Estimates for ideal, clean interfaces

compound & functional & remark & result \\
\hline
Rb$_{2}$Te(110) (Fm-3m)/CsGeI$_{3}$(11-20) (R3m) stack & ML-predicted r²SCAN+rVV10 & - & interface separation energy 0.52 J/m2 \\
Cmcm LaRh(010) on Pnma Pt2Ge3(100) & ML-predicted r²SCAN+rVV10 & - & interface separation energy 2.47 J/m2 \\
Im-3m Mo(110) on Pm-3m SrTl(100) & ML-predicted r²SCAN+rVV10 & - & interface separation energy 2.51 J/m2 \\
V(111) (Im-3m)/Cu(111) (Fm-3m) stack & ML-predicted r²SCAN+rVV10 & - & interface separation energy 3.39 J/m2 \\
CuPd(110)/rutile-type RuO$_{2}$(101) interface & ML-predicted r²SCAN+rVV10 & this method has passed no lab check, and failed one on pairs that react & work of interfacial separation per unit area 1.9 J/m2 \\
ZrSiS(001) (P4/nmm)/Pd$_{2}$B(010) (Pnnm) stack & ML-predicted r²SCAN+rVV10 & - & interface separation energy 1.18 J/m2 \\
In(110) (I4/mmm)/PbSe(100) (Fm-3m) stack & ML-predicted r²SCAN+rVV10 & this method failed a lab check: work of separation & interface separation energy 0.54 J/m2 \\
ZrSiS(001) (P4/nmm)/Ir(100) (Fm-3m) stack & ML-predicted r²SCAN+rVV10 & - & interface separation energy 2.5 J/m2 \\
TiC(100) (Fm-3m)/PdTe$_{2}$(0001) (P-3m1) stack & ML-predicted r²SCAN+rVV10 & - & interface separation energy 0.81 J/m2 \\
TaN(100) (Fm-3m)/BiVO$_{4}$(010) (C2/c) stack & ML-predicted r²SCAN+rVV10 & this method failed a lab check: work of separation & interface separation energy 2.31 J/m2 \\
Ta(111) (Im-3m)/TaB$_{2}$(0001) (P6/mmm) stack & ML-predicted r²SCAN+rVV10 & - & interface separation energy 5.82 J/m2 \\
Pm-3m Ti3AlC(100) on F-43m GaAs(110) & ML-predicted r²SCAN+rVV10 & this method failed a lab check: work of separation & interface separation energy 1.88 J/m2 \\
NiAl(110) (Pm-3m)/CaTi$_{2}$O$_{4}$(021) (Cmcm) stack & ML-predicted r²SCAN+rVV10 & - & interface separation energy 2.58 J/m2 \\
Ir$_{2}$P(111) (Fm-3m)/SrHg(111) (Pm-3m) stack & ML-predicted r²SCAN+rVV10 & - & interface separation energy 2 J/m2 \\
Pd$_{4}$S(110) (P-42$_{1}$c)/PdGe(101) (Pnma) stack & ML-predicted r²SCAN+rVV10 & - & interface separation energy 3.62 J/m2 \\
PtGe$_{2}$(101) (Pnnm)/ScNiBi(110) (F-43m) stack & ML-predicted r²SCAN+rVV10 & this method failed a lab check: work of separation & interface separation energy 1.93 J/m2 \\
TiAl$_{3}$(001) (I4/mmm)/RbBr(100) (Fm-3m) stack & ML-predicted r²SCAN+rVV10 & this method failed a lab check: work of separation & interface separation energy 0.36 J/m2 \\
P21/m Ta2Se3(10-1) on F-43m BeTe(110) & ML-predicted r²SCAN+rVV10 & this method failed a lab check: work of separation & interface separation energy 0.27 J/m2 \\
ScAlN$_{2}$(110) (Pmc2$_{1}$) [wurtzite (10-10)]/CsPbF$_{3}$(110) (Pm-3m) stack & ML-predicted r²SCAN+rVV10 & - & interface separation energy 1.12 J/m2 \\
SrF$_{2}$(111) (Fm-3m)/TaVO$_{5}$(010) (Pnma) stack & ML-predicted r²SCAN+rVV10 & - & interface separation energy 0.45 J/m2 \\
Ti$_{3}$Al(20-21) (P6$_{3}$/mmc)/Na(111) (Im-3m) stack & ML-predicted r²SCAN+rVV10 & - & interface separation energy 1.19 J/m2 \\
Tc(0001) (P6$_{3}$/mmc)/SnF$_{4}$(001) (I4/mmm) stack & ML-predicted r²SCAN+rVV10 & this method failed a lab check: work of separation & interface separation energy 0.7 J/m2 \\
ScB$_{2}$(0001) (P6/mmm)/Ge(100) (Fd-3m) stack & ML-predicted r²SCAN+rVV10 & this method failed a lab check: work of separation & interface separation energy 2.89 J/m2 \\
TiSe$_{2}$(0001) (P-3m1)/WB$_{2}$(10-12) (P6$_{3}$/mmc) stack & ML-predicted r²SCAN+rVV10 & - & interface separation energy 1.1 J/m2 \\